# Learned estimates of DFT results for possibly hypothetical materials (not calculations)

Calculations on Si₀.₄₄Ta₀.₄₁Al₀.₁₅O₁.₅₄₉N₀.₃₈₇ glass with ML-DFT-r2SCAN (remark: a learned potential made the glass) yield a formation energy of -2.50 eV/atom. With ML-r2SCAN+D3, we obtain for amorphous Sb33Ge6Se43Te18 (remark: a learned potential made the glass) a formation energy of -0.13 eV/atom. Calculations on 83SiO₂·9.4Ta₂O₅·7.6Al₂O₃ glass with ML-DFT-r2SCAN (remark: a learned potential made the glass) yield a formation energy of -2.93 eV/atom. With ML-r2SCAN+D3, we obtain for As₁₀Se₇₆S₁₄ glass (remark: a learned potential made the glass) a formation energy of 0.06 eV/atom. With ML-r2SCAN+D3, we obtain for Ga₁₃Ge₁₆As₆Se₆₅ glass (remark: a learned potential made the glass) a formation energy of -0.27 eV/atom. With ML-r2SCAN+D3, we obtain for Ge₃₅Si₉Sb₁₃Te₂₂S₂₁ glass (remark: a learned potential made the glass) a formation energy of -0.06 eV/atom. Calculations on glassy lanthanum silicon oxynitride (Si/(La+Si) = 0.41, N/(N+O) = 0.34) with ML-DFT-r2SCAN (remark: a learned potential made the glass) yield a formation energy of -2.71 eV/atom. Calculations on amorphous Sb9Si9Te82 with ML-r2SCAN+D3 (remark: a learned potential made the glass) yield a formation energy of 0.07 eV/atom. Calculations on amorphous As25Ge21Te39Si15 with ML-r2SCAN+D3 (remark: a learned potential made the glass) yield a formation energy of 0.06 eV/atom. Calculations on Ge₄₂Si₁₀Se₄₈ glass with ML-r2SCAN+D3 (remark: a learned potential made the glass) yield a formation energy of -0.13 eV/atom. With ML-DFT-r2SCAN, we obtain for amorphous Al68Mg32 oxide (remark: a learned potential made the glass) a formation energy of -3.04 eV/atom. With ML-r2SCAN+D3, we obtain for amorphous S12Si11Te63Se14 (remark: a learned potential made the glass) a formation energy of -0.04 eV/atom. With ML-DFT-r2SCAN, we obtain for 91.3SiO₂·8.7Al₂O₃ glass (remark: a learned potential made the glass) a formation energy of -2.93 eV/atom. Calculations on Si₀.₉Mg₀.₁O₁.₆₀₃N₀.₁₉₈ glass with ML-DFT-r2SCAN (remark: a learned potential made the glass) yield a formation energy of -2.66 eV/atom. With ML-DFT-r2SCAN, we obtain for 60.1SiO₂·16.8La₂O₃·16.1Al₂O₃·7Ta₂O₅ glass (remark: a learned potential made the glass) a formation energy of -3.18 eV/atom. With ML-r2SCAN+D3, we obtain for amorphous As37Ge26Se37 (remark: a learned potential made the glass) a formation energy of -0.03 eV/atom.